Machine-learning estimates, not calculations

At the estimated r2SCAN+rVV10 level, orthorhombic silver copper sulfide (001)/rhombohedral RbTmS₂ (0001) shows an ideal work of separation of 0.6 J/m². At the estimated r2SCAN+rVV10 level, cubic hafnium dodecaboride (100)/cubic TmAu (100) shows an ideal work of separation of 4.1 J/m². At the estimated r2SCAN+rVV10 level, fcc actinium (100)/cubic vanadium nitride (100) shows an ideal work of separation of 1.8 J/m². According to estimated r2SCAN+rVV10, hexagonal copper scandium oxide (112̄0)/cubic lead titanate (110) has an ideal work of separation of 1.6 J/m². According to estimated r2SCAN+rVV10, Pm-3m Sc3InN(111) on R-3m YOF(0001) (remark: this method failed a lab check: work of separation) has an ideal work of separation of 1.4 J/m². At the estimated r2SCAN+rVV10 level, cubic boron nitride (110)/cuprite cuprous oxide (110) shows an ideal work of separation of 1.4 J/m². At the estimated r2SCAN+rVV10 level, cubic LaNi₂ (100)/rutile iridium oxide (110) shows an ideal work of separation of 3.7 J/m². At the estimated r2SCAN+rVV10 level, Pnma PtGe(101) on C2 Ni5Ge3(100) shows an ideal work of separation of 2.8 J/m². According to estimated r2SCAN+rVV10, hexagonal ruthenium (101̄1)/tetragonal Zr₂Ni (101) has an ideal work of separation of 5.4 J/m². According to estimated r2SCAN+rVV10, Pm-3m VRh3(110) on F-43m TiNiSn(110) (remark: this method failed a lab check: work of separation) has an ideal work of separation of 4 J/m². At the estimated r2SCAN+rVV10 level, cubic hafnium dodecaboride (111)/hexagonal magnesium diboride (101̄1) shows an ideal work of separation of 3.5 J/m². At the estimated r2SCAN+rVV10 level, I4/mmm TaNi2(110) on I41/a CaWO4(001) (remark: this method failed a lab check: work of separation) shows an ideal work of separation of 1.8 J/m².